Estimates, from a fitted model

Columns: ML-estimated Debye temperature [kelvins]; ML-estimated energy of formation [eV/atom]
LaRuYO: 246 -1.70
Yb<sub>0.94</sub>Sm<sub>0.06</sub>CrSb<sub>3</sub>: 215 -0.52
cubic HfTaNbN<sub>3</sub> (Fm-3m, No. 225): 515 -1.46
CeGa<sub>3</sub>Ni: 290 -0.65
cubic La<sub>3</sub>Bi<sub>4</sub>Pd<sub>3</sub> (I-43d, No. 220): 190 -0.98
SrCuGe<sub>3</sub>: 307 -0.37
MoRu2I: 221 -0.03
Ti<sub>2</sub>Fe<sub>2</sub>GaSb: 378 -0.45